Properties predicted by machine learning for known or invented materials (not calculations).

Crystal & Space group & Method & Remark & Result \\
\hline
amorphous Al84Ta9Ti7 oxynitride with 39% N & - & ML-r2SCAN & a learned potential made the glass & formation energy per atom -2.31 eV/atom \\
Cl6InIr & C2 & ML-HSE06 & - & predicted VBM–CBM gap 3.62 eV \\